Machine-learning estimates, not calculations

At the estimated HSE06 level, Ca replacing a Hf atom next to substitutional P on the Hf sublattice in monoclinic HfO2 (space group P21/c) shows a complex binding energy, Ca_Hf(0) + P_Hf(+1) + h⁺ → Ca_Hf–P_Hf(+2) of 1.17 eV.
According to ML-estimated HSE, the complex formed by vanadium incorporated on the silicon sublattice and beryllium incorporated on the silicon sublattice in 4H-SiC has a complex binding energy (Be_Si⁻ + vanadium_Si⁺ ⇌ (Be_Si–vanadium_Si)⁰, positive = bound) of 0.72 eV.
At the ML-predicted HSE06 level, Ga(i) [+3] in LiTaO3 (space group R3c) (rhombohedral) shows a kinetic barrier to long-range diffusion of 1.95 eV.
According to ML-estimated HSE06, arsenic at an oxygen site paired with indium at a zirconium site in monoclinic ZrO2 (space group P21/c) has a complex binding energy with E_F at mid-gap of 0.37 eV.
At the estimated r2SCAN level, the interstitial P atom in charge state +1 in WSe2 (bulk 2H) shows a rate-limiting migration barrier of 1 eV.
At the ML-predicted HSE06 level, the first-neighbour pair formed by the F_i defect and N occupying one Ge site in germanium (remark: shallow levels aren't counted) shows a 0/-2 charge-state transition energy above the VBM of 0.75 eV.
According to surrogate HSE06, the W_Zr-V_Hf complex in HfZrO4 (space group Pc) (an ordered alloy) has a binding energy of the -4 complex of 0.22 eV.
At the ML-HSE06 level, an interstitial Li atom next to S on the Si sublattice in silicon shows an energy released by the reaction S_Si(+1) + Li_i(+1) → S_Si–Li_i(+2) of -0.16 eV.
According to ML-predicted HSE06, substitutional Ba on the C site next to N substituting for C in diamond (C) has a binding energy (positive if they attract) (Ba_C(0) + N_C(+1) → Ba_C–N_C(+1)) of 3.55 eV.
At the ML-predicted HSE06 level, the As-on-In substitution and Lu substituting for In on neighbouring sites in bixbyite In2O3 shows a binding energy with the Fermi level at the host's own trapped hole's level of 0.17 eV.
At the ML-r2SCAN level, interstitial O atoms in TiSi2 (C54) shows a migration energy of 1.07 eV.
According to surrogate HSE06, a nearest-neighbor pair of substitutional Si on the Y sublattice and a Mg_Y substitution in cubic Y2O3 (space group Ia-3) has a pair binding energy at total charge -2 of 0.1 eV.